Surrogate-model predictions

ML-predicted r2SCAN+rVV10 run on LaMg₂ (110)/Th₂N₂Te (103) (remark: this method failed a lab check: work of separation) finished: work of separation = 1.2 J/m²
ML-predicted r2SCAN+rVV10 run on Mg₂Sn (110)/YPtSb (110) finished: work of separation = 1.8 J/m²
ML-predicted r2SCAN+rVV10 run on Sn (110)/Rb₂SnCl₆ (111) (remark: this method failed a lab check: work of separation) finished: work of separation = 0.3 J/m²
ML-predicted r2SCAN+rVV10 run on P42/mnm CoGa3(100) on P63/mmc C(0001) finished: work of separation = 0.3 J/m²
ML-predicted r2SCAN+rVV10 run on Li₂CN₂ (101)/Ag₂O₃ (010) finished: work of separation = 1.7 J/m²
ML-predicted r2SCAN+rVV10 run on Nb₅Te₄ (100)/MgSc₂S₄ (110) (remark: this method failed a lab check: work of separation) finished: work of separation = 0.6 J/m²
ML-predicted r2SCAN+rVV10 run on Al (100)/GeF₂ (101) (remark: this method failed a lab check: work of separation) finished: work of separation = 0.7 J/m²
ML-predicted r2SCAN+rVV10 run on interface between Fe (110) and YB₂ (101̄1) (remark: this method has passed no lab check, and failed one on pairs that react) finished: work of separation = 3.8 J/m²
ML-predicted r2SCAN+rVV10 run on MnBi (101̄0)/Ta (110) finished: work of separation = 2.4 J/m²
ML-predicted r2SCAN+rVV10 run on Co₂MnAl (111)/Nb₂GaC (0001) finished: work of separation = 4.9 J/m²
ML-predicted r2SCAN+rVV10 run on PtAs₂ (110)/cubic HfO₂ (110) finished: work of separation = 1 J/m²
ML-predicted r2SCAN+rVV10 run on KAlF₄ (001)/RbAlF₄ (001) finished: work of separation = 0.7 J/m²
ML-predicted r2SCAN+rVV10 run on LaSb (100)/Mo₂N (001) finished: work of separation = 1.7 J/m²
ML-predicted r2SCAN+rVV10 run on Nb₅Se₄ (110)/TiSe (101̄0) finished: work of separation = 1.1 J/m²
ML-predicted r2SCAN+rVV10 run on Ni₂B (110)/Rb₂TeCl₆ (111) (remark: this method failed a lab check: work of separation) finished: work of separation = 1.2 J/m²
ML-predicted r2SCAN+rVV10 run on cubic BN (111)B/rhombohedral Ga₂O₃ (0001) finished: work of separation = 3.6 J/m²
ML-predicted r2SCAN+rVV10 run on interface between Au (001) and LaB₆ (111) (remark: this method has passed no lab check, and failed one on pairs that react) finished: work of separation = 1.8 J/m²
ML-predicted r2SCAN+rVV10 run on NiGe (101)/AsS₂ (100) (remark: this method failed a lab check: work of separation) finished: work of separation = 1.5 J/m²
ML-predicted r2SCAN+rVV10 run on Ba₂ZnN₂ (001)/NaBr (100) finished: work of separation = 0.5 J/m²
ML-predicted r2SCAN+rVV10 run on Fm-3m Ag(111) on I-42d AgInSe2(110) (remark: this method failed a lab check: work of separation) finished: work of separation = 0.9 J/m²
ML-predicted r2SCAN+rVV10 run on TaNi₂ (110)/MnPt (110) finished: work of separation = 4.2 J/m²
ML-predicted r2SCAN+rVV10 run on LaZn (110)/PtSi (101) finished: work of separation = 2.9 J/m²
ML-predicted r2SCAN+rVV10 run on P4/mmm TiAl(001) on Im-3m Li(100) finished: work of separation = 2.3 J/m²
ML-predicted r2SCAN+rVV10 run on interface between Pb (111) and HfSiO₄ (101) (remark: this method failed a lab check: a work of adhesion's change between two substrates) finished: work of separation = 0.7 J/m²
ML-predicted r2SCAN+rVV10 run on Tc (0001)/BaPd (010) finished: work of separation = 1.9 J/m²
ML-predicted r2SCAN+rVV10 run on AuZn (110)/PtS₂ (0001) (remark: this method failed a lab check: work of separation) finished: work of separation = 0.7 J/m²
ML-predicted r2SCAN+rVV10 run on Pmmn Cu3Al(021) on Pnma Ru2Si(001) finished: work of separation = 4 J/m²
ML-predicted r2SCAN+rVV10 run on AlB2-type YSi₂ (101̄1)/CoAl (110) finished: work of separation = 2.9 J/m²
ML-predicted r2SCAN+rVV10 run on Mo₂GaC (101̄0)/Cs (110) finished: work of separation = 0.8 J/m²
ML-predicted r2SCAN+rVV10 run on Sb(0001) on ZrO2(001) (baddeleyite structure) (remark: this method failed a lab check: a work of adhesion's change between two substrates) finished: work of separation = 0.4 J/m²
ML-predicted r2SCAN+rVV10 run on BaCu₂O₂ (001)/tetragonal HfO₂ (001) finished: work of separation = 1 J/m²
ML-predicted r2SCAN+rVV10 run on NiGe (001)/BaCO₃ (100) (remark: this method failed a lab check: work of separation) finished: work of separation = 0.5 J/m²